Estimates for ideal, clean interfaces

| Compound | Theory | Remark | Result |
|---|---|---|---|
| CaMg<sub>2</sub>Bi<sub>2</sub>(0001)/cubic CuI(111)A interface | ML-r2SCAN+rVV10 | - | work of interfacial separation 0.5 J m-2 |
| Hf(0001)/InGaSb<sub>2</sub>(100) [zincblende (110)] interface | ML-r2SCAN+rVV10 | this method failed a lab check: work of separation | work of interfacial separation 2.25 J m-2 |
| Ir(111) bonded to MoSi<sub>2</sub>(110) | ML-r2SCAN+rVV10 | this method has passed no lab check, and failed one on pairs that react | work of separation (WoS) 4.63 J m-2 |
| TiN(100)/ZnF<sub>2</sub>(100) interface | ML-r2SCAN+rVV10 | this method failed a lab check: work of separation | work of interfacial separation 1.59 J m-2 |
| Fe(111)/Ti<sub>2</sub>AlC(0001) interface | ML-r2SCAN+rVV10 | - | work of interfacial separation 4.18 J m-2 |
| P21/m HfSe3(001) on R-3m B6O(0001) | ML-r2SCAN+rVV10 | - | work of interfacial separation 1.16 J m-2 |
| I4/mmm Mn2Au(001) on P21/c Ba3P14(010) | ML-r2SCAN+rVV10 | this method failed a lab check: work of separation | work of interfacial separation 2.11 J m-2 |
| TaP(103)/LaSb(100) interface | ML-r2SCAN+rVV10 | - | work of interfacial separation 1.24 J m-2 |
| WB(001)/TiC(100) interface | ML-r2SCAN+rVV10 | - | work of interfacial separation 4.32 J m-2 |
| Cu<sub>2</sub>GeTe<sub>3</sub>(010)/AgInSe<sub>2</sub>(101) interface | ML-r2SCAN+rVV10 | this method failed a lab check: work of separation | work of interfacial separation 0.34 J m-2 |
| Zr<sub>2</sub>Ni(211)/Ni<sub>2</sub>B(110) interface | ML-r2SCAN+rVV10 | - | work of interfacial separation 4.8 J m-2 |
| HoTl(111)/hexagonal GaN(10-10) interface | ML-r2SCAN+rVV10 | this method failed a lab check: work of separation | work of interfacial separation 2.23 J m-2 |
| TiTe<sub>2</sub>(0001)/CoPt(100) interface | ML-r2SCAN+rVV10 | - | work of interfacial separation 1.49 J m-2 |
| I41/a BaMoO4(001) on Fd-3m ZnAl2O4(110) | ML-r2SCAN+rVV10 | - | work of interfacial separation 0.92 J m-2 |
| PtTe<sub>2</sub>(0001)/hexagonal BN(0001) interface | ML-r2SCAN+rVV10 | this method failed a lab check: work of separation | work of interfacial separation 0.29 J m-2 |
| CuAu(101)/Zn(10-10) interface | ML-r2SCAN+rVV10 | - | work of interfacial separation 2.08 J m-2 |
| TbZn(100)/YPt<sub>2</sub>(111) interface | ML-r2SCAN+rVV10 | - | work of interfacial separation 3.63 J m-2 |
| FePt(001)/PdCu<sub>3</sub>(111) interface | ML-r2SCAN+rVV10 | - | work of interfacial separation 3.57 J m-2 |
| P63/mcm Sc5Ge3(10-10) on P21/c SrNb2O6(011) | ML-r2SCAN+rVV10 | this method failed a lab check: work of separation | work of interfacial separation 2.02 J m-2 |
| FeNi<sub>3</sub>(111)/Li<sub>2</sub>O(111) interface | ML-r2SCAN+rVV10 | this method failed a lab check: work of separation | work of interfacial separation 0.68 J m-2 |
| Te<sub>2</sub>O<sub>5</sub>(10-1)/RhF<sub>3</sub>(01-12) interface | ML-r2SCAN+rVV10 | - | work of interfacial separation 1.1 J m-2 |
| P63/mmc Ti3SiC2(0001) on Im-3m K(100) | ML-r2SCAN+rVV10 | - | work of interfacial separation 1.35 J m-2 |
| Mg(0001)/Sr<sub>3</sub>P<sub>2</sub>O<sub>8</sub>(0001) interface | ML-r2SCAN+rVV10 | this method failed a lab check: work of separation | work of interfacial separation 0.38 J m-2 |
| I-43d Y2C3(100) on C2/m Al2O3(100) | ML-r2SCAN+rVV10 | this method failed a lab check: work of separation | work of interfacial separation 1.03 J m-2 |